Estimates, from a fitted model

Columns: ML-estimated work function [electronvolts]; ML-estimated modulus of rigidity [gigapascals]
Nd2BaGe2 is 2.58, 27
Mn0.3Lu0.7 is 3.18, 31
ZnP3 is 4.90, 43
BaCdTeF is 4.22, 21
ScAl6 is 4.30, 50
R3 Sr3Yb4S9 is 3.78, 31
CuFe2S4 is 5.26, 34
BaCa3O is 2.78, 15
BeAg2S2 is 5.07, 22
La0.07Sr0.93B6 is 3.00, 110